Estimates for ideal, clean interfaces

| Compound | Functional | Remark | Interface separation energy [J/m^2] |
|---|---|---|---|
| R-3m Sr2NBr(10-14) on P4mm BaTiO3(210) | estimated r2SCAN+rVV10 | - | 2.23 |
| anti-ThCr2Si2-type Gd2BiO2(101) on a MAX-phase Ti2GaN(0001) substrate | estimated r2SCAN+rVV10 | - | 2.82 |
| C2/m HgCdO2(100) on Pnnm RuSb2(101) | estimated r2SCAN+rVV10 | - | 1.41 |
| tetragonal Ga2AsP(001) [zincblende (100)] on a hexagonal PbI2(0001) substrate | estimated r2SCAN+rVV10 | - | 0.23 |
| face-centered cubic Au(111) on a tetragonal Hf3Si2(100) substrate | estimated r2SCAN+rVV10 | - | 3.61 |
| orthorhombic PtSi(100) on a cubic CoSi(100) substrate | estimated r2SCAN+rVV10 | - | 3.04 |
| cubic LaNi2(100) on a L12 ScRh3(110) substrate | estimated r2SCAN+rVV10 | - | 3.66 |
| hexagonal ZnO(0001)A on a cubic ZrO2(111) substrate | estimated r2SCAN+rVV10 | - | 1.77 |
| tetragonal AgGaSe2(110) on a tetragonal KN3(112) substrate | estimated r2SCAN+rVV10 | - | 0.33 |
| orthorhombic Nb2C(100) on a cubic YZn(100) substrate | estimated r2SCAN+rVV10 | - | 3.3 |
| FeB-type TiB(210) on a body-centered cubic V(100) substrate | estimated r2SCAN+rVV10 | - | 4.2 |
| rhombohedral CaPdF6(01-12) on a rhombohedral CdCl2(0001) substrate | estimated r2SCAN+rVV10 | - | 0.13 |
| P42/mnm IrO2(100) on P63mc BeO(10-10) | estimated r2SCAN+rVV10 | this method failed a lab check: work of separation | 1.99 |
| orthorhombic BaPd(010) on a cubic RbHgF3(110) substrate | estimated r2SCAN+rVV10 | this method failed a lab check: work of separation | 2.9 |
| α-Ta(110) on a tetragonal Sn(100) substrate | estimated r2SCAN+rVV10 | - | 3.04 |
| I4/mmm Pt2Si(101) on R3c Ag3AsSe3(11-20) | estimated r2SCAN+rVV10 | this method failed a lab check: work of separation | 1.35 |